Machine-learning estimates, not calculations

{"compound": "Y3Al5O12", "system": "+3 state of In on interstitial sites, garnet", "method": "ML-estimated HSE06", "migration energy [eV]": 0.94}
{"compound": "La2O3", "space_group": "P-3m1", "system": "Cl migration by the interstitial mechanism, hexagonal, charge +1", "method": "ML-estimated HSE06", "kinetic barrier to long-range diffusion [eV]": 1.3}
{"compound": "BeO", "system": "P interstitial in the +3 charge state, wurtzite", "method": "estimated HSE06", "rate-limiting migration barrier [eV]": 2.32}
{"compound": "Au", "space_group": "Fm-3m", "system": "He_int, fcc", "method": "ML-r2SCAN", "activation energy for migration [eV]": 0.18}
{"compound": "MgO", "space_group": "Fm-3m", "system": "Ni migration by the vacancy mechanism, rock-salt, on Mg's site, paired with a vacancy of Mg, charge 0", "method": "surrogate r2SCAN", "migration enthalpy [eV]": 2.5}
{"compound": "SiC", "system": "Co on Si moving with a neighbouring V_Si carrying total charge +1, 3C", "method": "ML-estimated r2SCAN", "long-range migration barrier [eV]": 5.44}
{"compound": "TiSi2", "system": "F_i, C54", "method": "ML-r2SCAN", "migration barrier [eV]": 0.83}
{"compound": "Rh", "system": "F on interstitial sites, fcc", "method": "ML-predicted r2SCAN", "activation energy for migration [eV]": 0.78}